melt-quenched amorphous Al2O3-HfO2-Sc2O3 (molar ratio 64.9:24.6:10.5) | ML-r2SCAN+rVV10 (remark: a learned potential made the glass) | modulus of elasticity in tension: 153 GPa
YMnScGaO6 [P31m] | ML-HSE | predicted bandgap energy: 2.63 eV